Estimates, from a fitted model

Columns: ML-estimated elastic constant c12 [GPa]; ML-estimated volume per atom [Å³]; ML-estimated Debye temperature [K]; ML-estimated total thermal conductivity [W/m·K]
Bi₂O₀.₇₅S₂.₂₅ = 65, 22.6, 194, 1.04
MgBrF = 32, 18.67, 312, 3.77
Ca₀.₁₂Mn₂.₄₃Al₁.₉₅V₀.₀₃Fe₀.₄₇Si₃O₁₂ = 110, 9.84, 716, 4.37
Al₂ZnF₈ = 48, 11.56, 515, 5.1
Cd₀.₃₄Mg₀.₆₆O = 100, 10.64, 578, 6.3
Cu₂Pd₁₇ = 150, 14.49, 287, 74
Sn₆As₇S₁₆ = 18, 23.5, 219, 1.52
Zr₀.₈₃Ti₀.₁₇ = 71, 22.3, 274, 16.5
Pd2S5 = 27, 19.40, 253, 14.7
Eu₁.₉₇In₀.₀₃Ti₂O₇ [No. 227] = 120, 12.01, 513, 2.83
F₂ [No. 194] = 3.6, 15.11, 156, 2.47
S₀.₉O₀.₁ = 5.9, 24.6, 190, 1.65
SbAg [No. 221] = 50, 22.9, 156, 28.2
Pd₀.₉₁Rh₀.₀₉ = 150, 14.68, 281, 55
ZnCl = 18, 24.3, 183, 2.77
Pt₀.₉Ru₀.₁ = 210, 14.92, 243, 40.3
TmSnIr = 100, 20.3, 243, 11.1
LuCo₂B₂Si = 120, 11.38, 491, 18.3
NbC₂ = 150, 9.68, 841, 61
NaMn0.95Be0.05As = 15, 20.7, 275, 4.22
MgSe₂ [No. 194] = 34, 22.3, 298, 2.83
Yb6Al43Mn4 = 40, 17.36, 424, 17.6
V₀.₉₅Ir₀.₀₅ = 140, 13.71, 396, 25.9
F₃Ge = 14, 14.84, 248, 2.12
TlI₀.₀₁Br₀.₉₉ = 16, 32.2, 124, 0.496
Se₇Y₂Zr₂ = 34, 24.7, 247, 1.05
Nb10.71Ni2.29 [R-3m] = 140, 16.72, 301, 16.7
V₅SiAs₂ = 100, 13.94, 482, 7.4
CeNi₂Pt₇ = 160, 15.94, 255, 22.6
Nb₃Ge₀.₀₅₄Sn₀.₈₄₆ = 120, 18.39, 237, 10.3
Ti0.3Ni1.7 = 150, 11.49, 450, 30.2
Ce₀.₈Pr₀.₂O₁.₈ [No. 206] = 110, 14.48, 424, 5.5